compound, functional, remark, electron barrier [eV]
NbCr₂ on a β-Ga₂O₃(100) substrate, ML-r2SCAN with HSE06 band edges, this method failed a lab check, 0.31
Hf₅Si₃ on a diamond(100) substrate, ML-r2SCAN with HSE06 band edges, this method failed a lab check, 3.96
Hf₂Si on a CdSe(0001̄) substrate, ML-r2SCAN with HSE06 band edges, this method failed a lab check, 0.02
TaMoN on an InGaP₂(110) substrate, ML-r2SCAN with HSE06 band edges, this method failed a lab check, 0.78
TaNi₂Ga on a CdTe(110) substrate, ML-r2SCAN with HSE06 band edges, this method failed a lab check, 0.05
IrSi on O-terminated diamond(111), ML-r2SCAN with HSE06 band edges, this method failed a lab check, 3.23
PtSn on a Ga₂AsP(110) substrate, ML-r2SCAN with HSE06 band edges, this method failed a lab check, 1.21
Zr₃Cu₄Si₂ on a GaAs(110) substrate, ML-r2SCAN with HSE06 band edges, this method failed a lab check, 0.46
NbS on β-Ga2O3(100), ML-r2SCAN with HSE06 band edges, this method failed a lab check, 0.54
Ni₃Si on an AlSb(110) substrate, ML-r2SCAN with HSE06 band edges, this method failed a lab check, 0.86
Ru₂B₃ on a 4H-SiC(0001) substrate, ML-r2SCAN with HSE06 band edges, this method failed a lab check, 1.36
ZrPd3 on 3C-SiC(110), ML-r2SCAN with HSE06 band edges, this method failed a lab check, 0.65
VN on a GaSb(110) substrate, ML-r2SCAN with HSE06 band edges, this method failed a lab check, 0.48
Ti₃Pd₅ on a 4H-SiC(0001̄) substrate, ML-r2SCAN with HSE06 band edges, this method failed a lab check, 1.39
ZrGe2 on AlGaN2(0001), ML-r2SCAN with HSE06 band edges, this method failed a lab check, 1.49
Ni₂B on an InAlAs₂(110) substrate, ML-r2SCAN with HSE06 band edges, this method failed a lab check, 0.47
GdSi on H-terminated diamond(111), ML-r2SCAN with HSE06 band edges, this method failed a lab check; 4f levels left out, 3.62
Hf on a 3C-SiC(110) substrate, ML-r2SCAN with HSE06 band edges, this method failed a lab check, 0.40
Lu₃Si₅ on an InGaP₂(001) substrate, ML-r2SCAN with HSE06 band edges, this method failed a lab check, 0.56
Co on AlN(10-10), ML-r2SCAN with HSE06 band edges, this method failed a lab check, 3.01
ZrPt₃ on an AlSb(001) substrate, ML-r2SCAN with HSE06 band edges, this method failed a lab check, 1.00
VSn₂ on a c-BN(110) substrate, ML-r2SCAN with HSE06 band edges, this method failed a lab check, 2.59
HfRh₃ on a β-Ga₂O₃(2̄01) substrate, ML-r2SCAN with HSE06 band edges, this method failed a lab check, 0.06
CrB on a Ge(111) substrate, ML-r2SCAN with HSE06 band edges, this method failed a lab check, 0.61
MgAg on AlSb(001), ML-r2SCAN with HSE06 band edges, this method failed a lab check, 0.84
ScGa₃ on an InP(100) substrate, ML-r2SCAN with HSE06 band edges, this method failed a lab check, 0.13
Rh on a β-Ga₂O₃(100) substrate, ML-r2SCAN with HSE06 band edges, this method failed a lab check, 0.70
NbN on a ZnO(0001) substrate, ML-r2SCAN with HSE06 band edges, this method failed a lab check, -0.31
Rh₃Se₈ on a Ge(111) substrate, ML-r2SCAN with HSE06 band edges, this method failed a lab check, 0.44
WIr₃ on a GaN(0001) substrate, ML-r2SCAN with HSE06 band edges, this method failed a lab check, 1.66
LaB₆ on a β-Ga₂O₃(001) substrate, ML-r2SCAN with HSE06 band edges, this method failed a lab check, 0.01
YIn on an AlAs(001) substrate, ML-r2SCAN with HSE06 band edges, this method failed a lab check, 0.41